ML-HSE06 gives AgCu4I5 (I-4) a predicted bandgap of 2.60 eV.
ML-HSE06 predicts that As2NCl2F (Ibam) has a predicted bandgap of 3.72 eV.
ML-HSE06 predicts that CaFePH (P4/nmm) has a predicted bandgap of 0.51 eV.
ML-HSE06 gives TlCoAsO4 (P21) a predicted bandgap of 4.13 eV.
ML-HSE06 gives Ba8O7(O2) (R-3m) a predicted bandgap of 3.38 eV.
ML-G0W0 with spin-orbit coupling gives Cs3TlNbO3F3 (I4mm) a predicted bandgap of 4.17 eV.
ML-HSE06 predicts that MgCo2Zn3Si2 (P3m1) has a predicted bandgap of 0.00 eV.
ML-HSE06 predicts that (CNS3Cl)(AsF6) (P-1) has a predicted bandgap of 1.73 eV.
ML-G0W0 with spin-orbit coupling predicts that K4BaCd3Ag3Te3I9 (P3m1) has a predicted bandgap of 2.43 eV.
ML-evGW0 predicts that Sc6AlN19O9 (R-3c) has a predicted bandgap of 5.58 eV.
ML-HSE06 predicts that ZrNbO3N (P-1) has a predicted bandgap of 3.39 eV.
ML-HSE06 predicts that Ag5Hg2Sc5(SO4)12 (P2) has a predicted bandgap of 3.66 eV.